AgRu7Pt4Rh6 [P63/mcm] was studied in ML-r²SCAN, where its mean sound velocity vm equals 3.29 km s⁻¹.
Ca5MoCo5 [C2/m] was studied in ML-r²SCAN, where its mean sound velocity vm equals 2.65 km s⁻¹.
Within ML-r²SCAN, Fe3SnAg [Pm-3m] is found to have a mean sound velocity vm of 2.44 km s⁻¹.
Within ML-r2SCAN+rVV10, CaAg8Te6 [R-3] is found to have a mean sound velocity vm of 1.33 km s⁻¹.
Within ML-r2SCAN+rVV10, Mg18Bi4Sb2As3N2O [P-1] is found to have a mean sound velocity vm of 2.61 km s⁻¹.
MgAuCuSi2 [I-4m2] was studied in ML-r²SCAN, where its mean sound velocity vm equals 2.40 km s⁻¹.
Within ML-r²SCAN, Y2ZrInC [P4/mmm] is found to have a mean sound velocity vm of 3.97 km s⁻¹.
Zr6P2O [C2/m] was studied in ML-r²SCAN, where its mean sound velocity vm equals 3.82 km s⁻¹.
Within ML-r²SCAN, La2Ta2Mg3 [C2/m] is found to have a mean sound velocity vm of 2.23 km s⁻¹.
La2ZnSiO6 [P21/c] was studied in ML-r²SCAN, where its mean sound velocity vm equals 3.80 km s⁻¹.
Within ML-r2SCAN+rVV10, O12H8CoN8 [P6_3] is found to have a mean sound velocity vm of 2.68 km s⁻¹.
Within ML-r²SCAN, ScTaCo6 [C2/m] is found to have a mean sound velocity vm of 2.92 km s⁻¹.